| Crystal | Symmetry | System | Method | Ead of S using HSE06 [eV] |
|---|---|---|---|---|
| Pr2Ni2Hg | P4/mbm, #127 | (211) face | an ML model of the study of adsorption in HSE06 (starting from r²SCAN's structures) | -2.8 |